Estimates for ideal, clean interfaces

Compound & Theory & Remark & Work of separation [J m⁻²] \\
\hline
film of cubic NbO(100) on bcc Cr(110) & ML-r2SCAN+rVV10 & - & 3.55 \\
La(001) on top of RuB₂(110) (ruthenium diboride type) & ML-r2SCAN+rVV10 & this method has passed no lab check, and failed one on pairs that react & 2.83 \\
film of rock-salt HoAs(100) on tetragonal Sn(110) & ML-r2SCAN+rVV10 & - & 0.87 \\
R-3m Bi(01-15) on Cmcm BaPd(010) & ML-r2SCAN+rVV10 & - & 1.07 \\
film of orthorhombic Cu₂GeTe₃(101) on orthorhombic Cd₂GeAs₄(100) & ML-r2SCAN+rVV10 & this method failed a lab check: work of separation & 0.77 \\
film of orthorhombic NiGe(101) on cubic C(110) & ML-r2SCAN+rVV10 & this method failed a lab check: work of separation & 3.81 \\
film of hexagonal Cr₂AlC(0001) on hexagonal Pt₂B(0001) & ML-r2SCAN+rVV10 & - & 5.28 \\
film of antifluorite Na₂Te(110) on cubic SrZrO₃(110) & ML-r2SCAN+rVV10 & - & 0.92 \\
Cu(001) on top of Li₂O(111) (antifluorite type) & ML-r2SCAN+rVV10 & this method failed a lab check: a work of adhesion's change between two substrates & 0.66 \\
film of hexagonal PtSn(101̄0) on rhombohedral AlF₃(101̄4) & ML-r2SCAN+rVV10 & this method failed a lab check: work of separation & 0.43 \\
Hf(0001) on ReO3(110) (rhenium trioxide structure) & ML-r2SCAN+rVV10 & this method has passed no lab check, and failed one on pairs that react & 4.28 \\
film of CsCl-type HoHg(100) on cubic AlAs(110) & ML-r2SCAN+rVV10 & this method failed a lab check: work of separation & 2.14 \\
film of tetragonal WSi₂(110) on fcc Ac(111) & ML-r2SCAN+rVV10 & - & 2.75 \\
film of cubic MgPd(100) on trigonal HfS₂(0001) & ML-r2SCAN+rVV10 & this method failed a lab check: work of separation & 1.23 \\
film of α-Pt₂Si(101) on rhombohedral KYS₂(0001) & ML-r2SCAN+rVV10 & this method failed a lab check: work of separation & 0.48 \\
Be(0001) on top of ZrN(110) (rock salt type) & ML-r2SCAN+rVV10 & this method has passed no lab check, and failed one on pairs that react & 2.73 \\
film of orthorhombic Y₄C₅(010) on hexagonal Hf₃Al₃C₅(0001) & ML-r2SCAN+rVV10 & - & 2.55 \\
film of orthorhombic W₂C(010) on hexagonal GaS(0001) & ML-r2SCAN+rVV10 & this method failed a lab check: work of separation & 1.19 \\
film of orthorhombic TiSi(210) on hexagonal TiSe(101̄0) & ML-r2SCAN+rVV10 & - & 1.37 \\
film of hexagonal Co(0001) on hexagonal NbB₂(0001) & ML-r2SCAN+rVV10 & - & 5.31 \\
film of cubic Hg₃S₂Cl₂(100) on cubic CsPbCl₃(100) & ML-r2SCAN+rVV10 & - & 0.37 \\
film of hexagonal Mg(101̄0) on orthorhombic RuAs₂(010) & ML-r2SCAN+rVV10 & this method failed a lab check: work of separation & 1.9 \\
film of AuCu3-type TmIn₃(110) on cubic LuNiSb(100) & ML-r2SCAN+rVV10 & this method failed a lab check: work of separation & 1.97 \\
film of hexagonal Ru(0001) on tetragonal BiOCl(001) & ML-r2SCAN+rVV10 & this method failed a lab check: work of separation & 0.6 \\